ML-r2SCAN+rVV10 predicts that trigonal CdSrLi2As2 in No. 164 has an electron effective mass of 0.162 m_e.

ML-r2SCAN gives monoclinic Zn2CSiN4 in No. 4 an electron effective mass of 0.48 m_e.

ML-r2SCAN+rVV10 predicts that orthorhombic ScAgSrTe3 in No. 63 has an electron effective mass of 0.74 m_e.

ML-r2SCAN+U predicts that monoclinic VNi15Si8O32 in No. 8 has an electron effective mass of 11.0 m_e.

ML-r2SCAN+rVV10 predicts that triclinic SnP2H4F8 in No. 1 has an electron effective mass of 2.06 m_e.

ML-r2SCAN+rVV10 gives tetragonal AlIn2As3 in No. 119 an electron effective mass of 0.071 m_e.

ML-r2SCAN+U gives YMnGaO5 in Pbam an electron effective mass of 2.31 m_e.

ML-r2SCAN predicts that Rb2AgIrF6 in Fm-3m has an electron effective mass of 0.56 m_e.

ML-r2SCAN+U gives W4MoO12 in P1 an electron effective mass of 1.03 m_e.

ML-r2SCAN, without spin-orbit coupling, over all directions predicts that orthorhombic AlTaSi38C40 in No. 25 has an electron effective mass of 0.42 m_e.

ML-r2SCAN, without spin-orbit coupling, over all directions gives orthorhombic NiK2P2 in No. 63 an electron effective mass of 1.04 m_e.

ML-r2SCAN+U gives orthorhombic NiZnSrO3 in No. 63 an electron effective mass of 0.67 m_e.

ML-r2SCAN+rVV10 gives orthorhombic Sr3GeAs4 in No. 62 an electron effective mass of 0.65 m_e.

ML-r2SCAN+U+rVV10 gives monoclinic NiCl2·2H2O in No. 12 an electron effective mass of 7.7 m_e.

ML-r2SCAN gives tetragonal InAgGeS4 in No. 82 an electron effective mass of 0.268 m_e.

ML-r2SCAN predicts that orthorhombic IrSiTe in No. 61 has an electron effective mass of 0.81 m_e.